Estimated by a model fitted to DFT

I4/m Hf5Te4(100) on Pnma Co2Si(100) by surrogate r²SCAN+rVV10 -> ideal work of separation 2.87 J/m^2